Estimates, from a fitted model

Columns: ML-estimated characteristic Debye temperature [kelvin]; ML-estimated melting point [K]; ML-estimated formation enthalpy per atom [eV/atom]
CuFe$_{2}$(VS$_{4}$)$_{2}$(SH)$_{2}$ = 291 885 -0.60
Fe$_{1.86}$Sn$_{0.14}$O$_{3}$ = 563 1691 -1.7
Nb$_{0.8}$CoSb$_{0.96}$Bi$_{0.04}$ = 370 1609 -0.35
Yb$_{1.3}$Y$_{0.7}$O$_{3}$ = 417 2631 -3.9
AuSb = 151 720 -0.05
Mn$_{3}$Si$_{2}$S$_{6}$ = 287 1317 -0.9
SmSb6Ru4 = 277 1611 -0.44
LiFeSb = 261 1143 -0.33
Nb$_{0.92}$Zr$_{0.08}$ = 253 2391 -0.03
LaRh2Sb2 = 250 1743 -0.9
SmBiSe = 197 1624 -1.4
YbHgCu$_{4}$ = 245 1122 -0.21
CeNi2Sb2 [I4/mmm] = 251 1549 -0.72
MnIrH6 = 326 735 -0.06
Y$_{4}$Ir$_{7}$Ge$_{6}$ [Im$\bar{3}$m, cubic] = 314 2215 -0.9
Ni$_{0.3}$Pd$_{0.7}$ [Fm$\bar{3}$m, cubic] = 316 1588 -0.04
Ba$_{2}$S$_{2}$O$_{7}$ = 301 1295 -2.6
Hf0.45Nb0.55B2 = 765 3329 -0.9
Ru$_{3}$H [Pm$\bar{3}$n, cubic] = 461 1675 0.05
Sr2PdO4 = 411 1715 -2.1
Mg$_{2}$B$_{2}$Se$_{5}$ = 238 1013 -0.78
AlW = 399 2211 -0.12
NdW$_{6}$O$_{12}$ = 400 2107 -2.2
CaAg2SnRu2Se8 = 204 1123 -0.58